Estimated by a model fitted to DFT

HfZrO4 in Pc, nearest-neighbour pair of the Al-on-Zr substitution and Si occupying one Zr site, an ordered alloy; surrogate HSE06; charge-conserving binding energy for Al_Zr(-1) + Si_Zr(-2) → Al_Zr–Si_Zr(-3): 0.26 eV
zircon (ZrSiO4), substitutional Mn on the Zr sublattice next to a Sn_Si substitution; ML-estimated HSE06; fixed-charge binding energy (q = +2): 0.28 eV
bixbyite Y2O3, first-neighbour pair formed by N substituting for O and B on the Y sublattice; ML-estimated HSE06; pair binding energy at total charge -3: 0.24 eV
CaF2 in Fm-3m, Ge_Ca + V_Ca complex [0], fluorite-type; ML-HSE06; migration barrier: 1.96 eV
AlN in P63mc, interstitial Mn diffusion, wurtzite, charge 0; estimated r2SCAN; energy barrier for diffusion (excluding formation): 1.2 eV
bulk hexagonal BN, La_B-Li_B pair; ML-HSE06; stabilization energy of the pair in La_B(+1) + Li_B(+1) → La_B–Li_B(+2): 2.51 eV
carbon in #227, germanium at a substitutional site neighboring interstitial vanadium; ML-HSE06; E_bind for Ge_C× + vanadium_i•• ⇌ (Ge_C–vanadium_i)•• (energy released on pairing): 0.26 eV
4H-SiC, nearest-neighbor pair of a N_i interstitial and fluorine in place of one silicon atom; ML-HSE06 (remark: shallow levels aren't counted); +2/+1 level relative to the VBM: 0.58 eV